Estimates for ideal, clean interfaces

## orthorhombic FeAl6(100) on a CrB-type NiB(110) substrate
ML-predicted r²SCAN+rVV10 results
work of separation: 3.24 J/m²

## film of Tl(0001) on SrO(001) (rock salt type)
ML-predicted r²SCAN+rVV10 results
remark: this method failed a lab check: a work of adhesion's change between two substrates
work of separation: 0.56 J/m²

## SnSe(100) (Pnma) on a β-KBiS2(10-14) substrate
ML-predicted r²SCAN+rVV10 results
work of separation: 0.38 J/m²

## hexagonal Ho(0001) on a tetragonal WB(001) substrate
ML-predicted r²SCAN+rVV10 results
work of separation: 3.83 J/m²

## B2 TbMg(100) on a cubic Li3Sb(100) substrate
ML-predicted r²SCAN+rVV10 results
remark: this method failed a lab check: work of separation
work of separation: 1.33 J/m²

## β-Mo2N(100) on a CrB-type NiB(010) substrate
ML-predicted r²SCAN+rVV10 results
work of separation: 4.13 J/m²

## Co(0001) on LiAlO2(100) (γ-LiAlO2 structure)
ML-predicted r²SCAN+rVV10 results
remark: this method failed a lab check: a work of adhesion's change between two substrates
work of separation: 0.7 J/m²

## film of Ni(111) on LaInO3(010) (orthorhombic perovskite type)
ML-predicted r²SCAN+rVV10 results
remark: this method failed a lab check: a work of adhesion's change between two substrates
work of separation: 2.2 J/m²

## tetragonal CuInS2(101) on a monoclinic ZnSiO3(110) substrate
ML-predicted r²SCAN+rVV10 results
work of separation: 0.77 J/m²

## Pbcn W2C(101) on P21/m Pt6Si5(001)
ML-predicted r²SCAN+rVV10 results
work of separation: 4.58 J/m²

## rhombohedral LaAlO3(10-11) on a hexagonal BeO(0001)A substrate
ML-predicted r²SCAN+rVV10 results
work of separation: 3.27 J/m²

## tetragonal Ni2B(101) on a cubic BaSe(100) substrate
ML-predicted r²SCAN+rVV10 results
remark: this method failed a lab check: work of separation
work of separation: 1.17 J/m²

## fcc Pt(100) on a L12 NbRh3(110) substrate
ML-predicted r²SCAN+rVV10 results
work of separation: 5.62 J/m²

## CsCl-type HoHg(110) on a MoSi2-type TaNi2(112) substrate
ML-predicted r²SCAN+rVV10 results
work of separation: 3.13 J/m²

## hexagonal Mo2GaC(10-12) on a cubic YZn(110) substrate
ML-predicted r²SCAN+rVV10 results
work of separation: 3.08 J/m²

## orthorhombic BaPd(010) on a cubic CoSi2(110) substrate
ML-predicted r²SCAN+rVV10 results
work of separation: 1.57 J/m²

## hexagonal MoC(10-10) on an orthorhombic SrRuO3(010) substrate
ML-predicted r²SCAN+rVV10 results
work of separation: 2.83 J/m²

## cubic LaSb(100) on a rock-salt LiF(100) substrate
ML-predicted r²SCAN+rVV10 results
remark: this method failed a lab check: work of separation
work of separation: 0.33 J/m²

## orthorhombic ScGe2(010) on a cubic Mo3Ga(100) substrate
ML-predicted r²SCAN+rVV10 results
work of separation: 3.78 J/m²

## tetragonal FePd(001) on an anti-ThCr2Si2-type La2BiO2(103) substrate
ML-predicted r²SCAN+rVV10 results
work of separation: 1.97 J/m²

## cubic V3Sn(111) on an orthorhombic CaSO4(100) substrate
ML-predicted r²SCAN+rVV10 results
remark: this method failed a lab check: work of separation
work of separation: 1.01 J/m²

## P-3m1 MgCl2(0001) on P42/mnm MgH2(100)
ML-predicted r²SCAN+rVV10 results
work of separation: 0.13 J/m²

## scheelite-type ZrGeO4(001) on an orthorhombic Ba2ZnAs2(010) substrate
ML-predicted r²SCAN+rVV10 results
work of separation: 0.76 J/m²

## P-4m2 CdZnTe2(001) [zincblende (100)] on P-4m2 Ga2AsP(001) [zincblende (100)]
ML-predicted r²SCAN+rVV10 results
work of separation: 0.65 J/m²

## tetragonal Zr3Te(100) on a tetragonal AgAuF4(100) substrate
ML-predicted r²SCAN+rVV10 results
remark: this method failed a lab check: work of separation
work of separation: 5.83 J/m²

## cubic CuBr(110) on a tetragonal ZnSiAs2(110) substrate
ML-predicted r²SCAN+rVV10 results
work of separation: 0.9 J/m²

## film of Ag(001) on HfO2(111) (baddeleyite structure)
ML-predicted r²SCAN+rVV10 results
remark: this method failed a lab check: a work of adhesion's change between two substrates
work of separation: 0.73 J/m²

## columbite CaNb2O6(010) on an antiperovskite K3OI(110) substrate
ML-predicted r²SCAN+rVV10 results
work of separation: 0.5 J/m²

## cubic LaMg2(110) on a monoclinic Ta6S(10-1) substrate
ML-predicted r²SCAN+rVV10 results
work of separation: 2.42 J/m²

## orthorhombic ZrGe2(021) on a cubic CsAu(110) substrate
ML-predicted r²SCAN+rVV10 results
remark: this method failed a lab check: work of separation
work of separation: 0.92 J/m²

## ZrSi2-type HfGe2(001) on a cubic Laves phase PrPt2(110) substrate
ML-predicted r²SCAN+rVV10 results
work of separation: 2.96 J/m²

## hcp Lu(10-10) on a tetragonal Zr2Ni(101) substrate
ML-predicted r²SCAN+rVV10 results
work of separation: 2.93 J/m²